Calculated results with some random noise added

baddeleyite-type HfO₂, (La_Hf–Cuᵢ) defect complex
functional: approximate HSE06
E_b for La_Hf⁻¹ + Cuᵢ⁺² -> (La_Hf–Cuᵢ)⁺¹ (energy cost of separating the pair): 0.87 eV

AlN, (C_N–Mg_Al) defect complex
functional: approximate HSE06
double acceptor level (-1/-2) above E_v: 2.48 eV

La2O3 in P-3m1, Hf migration by the interstitial mechanism, hexagonal, charge +4
functional: approximate r²SCAN
ΔE_m for migration in the (0 0 1) plane: 1.57 eV

ZrSiO4 in I41/amd, vacancy of O next to a vacancy of Zr
functional: approximate HSE06
remark: v_O–v_Zr(-4) may not be converged
transition level (-2/-4) above E_v: 4.66 eV

4H-SiC, (O_C–Sc_Si) defect complex
functional: approximate HSE06
acceptor level (0/-1) below E_c: 0.25 eV

diamond (C), (Mg_C–Si_C) defect complex
functional: approximate HSE06
E_b for E_F at the CBM (energy cost of separating the pair): -1.58 eV

Si, (B_Si–Ge_Si) defect complex
functional: approximate HSE06
E_b for neutral pair from neutral constituents (energy cost of separating the pair): 0.1 eV

AlAs, Al-vacancy-assisted migration of Al-site La, q=-3
functional: approximate HSE06
3D migration barrier: 2.56 eV

monoclinic ZrO₂ in P2₁/c, Zr-vacancy-assisted migration of Zr-site Nb, monoclinic, q=-3
functional: approximate HSE06
migration energy (E_m) parallel to [0 0 1]: 3.25 eV

CdTe, Cd-vacancy-assisted migration of Cd-site Mg, q=-2
functional: approximate r²SCAN
3D migration barrier: 0.98 eV

bixbyite In2O3 in Ia-3, Mg on In's site next to Si on In's site
functional: approximate HSE06
E_b for Mg_In⁻¹ + Si_In⁺¹ -> (Mg_In–Si_In)⁰ (energy cost of separating the pair): 0.57 eV

β-Ga₂O₃ in C2/m, (In_Ga–N_O) defect complex
functional: approximate HSE06
remark: In_Ga–N_O(+4) can rearrange into a lower defect; In_Ga–N_O(+4) has rearranged away from the named sites; In_Ga–N_O(+4) may not be converged; the host may rearrange around In_Ga–N_O(+4)
transition level (+4/+1) above E_v: 0.64 eV

rutile GeO₂, (N_O–Hᵢ) defect complex
functional: approximate HSE06
remark: N_O–H_i(+4) may not be converged
transition level (+4/+1) above E_v: 0.04 eV

tetragonal HfSiO₄ in I4₁/amd, interstitial Be (Beᵢ) diffusion, zircon-type, q=+2
functional: approximate r²SCAN
migration energy (E_m) parallel to [0 0 1]: 0.28 eV

alpha-Al₂O₃ in R3̄c, (C_O–Cuᵢ) defect complex
functional: approximate HSE06
remark: the host may rearrange around C_O–Cu_i(+3); a level of C_O–Cu_i may be missing
transition level (+3/+1) above E_v: 2.38 eV

2H-WS2 in P63/mmc, O on S's site next to Ta on W's site
functional: approximate HSE06
E_b for E_F at the CBM (energy cost of separating the pair): 0.58 eV

cubic Y2O3 in Ia-3, Zr on Y's site next to interstitial O
functional: approximate HSE06
E_b for Zr_Y⁰ + Oᵢ⁻² -> (Zr_Y–Oᵢ)⁻² (energy cost of separating the pair): -0.13 eV

alpha-quartz SiO2 in P3221, S on O's site next to interstitial Cu
functional: approximate HSE06
remark: the host may rearrange around S_O–Cu_i(-1)
transition level (+1/-1) above E_v: 5.68 eV

monoclinic ordered Hf₀.₅Zr₀.₅O₂ in Pc, (La_Zr–W_Hf) defect complex, an ordered alloy
functional: approximate HSE06
remark: some electrons of La_Zr–W_Hf(-4) may be the host's own
transition level (-3/-4) above E_v: 5.13 eV

monoclinic ZnGaInO₄ in P2/m, (N_O–V_Zn) defect complex, an ordered alloy
functional: approximate HSE06
remark: the host may rearrange around N_O–v_Zn(+5); N_O–v_Zn(+5) may not be converged; N_O–v_Zn(+3) can rearrange into a lower defect; the host may rearrange around N_O–v_Zn(+3); N_O–v_Zn can rearrange into a lower defect
transition level (+5/+3) above E_v: 0.76 eV

InP, In-vacancy-assisted migration of In-site Be, q=-4
functional: approximate r²SCAN
remark: The guest and the vacancy have formal charges of one sign, so they may repel, and be kept together only by the definition
3D migration barrier: 1.93 eV

MgO, (B_Mg–B_Mg) defect complex
functional: approximate HSE06
E_b for neutral pair from neutral constituents (energy cost of separating the pair): 4.44 eV

GaN, (Ca_Ga–Li_Ga) defect complex
functional: approximate HSE06
triple acceptor level (-2/-3) above E_v: 2.36 eV

rutile TiO2 in P42/mnm, Mg on Ti's site next to Nb on Ti's site
functional: approximate HSE06
remark: sensitive to the host's soft mode; the host may rearrange around Mg_Ti–Nb_Ti(+1)
transition level (+1/-1) above E_v: 0.05 eV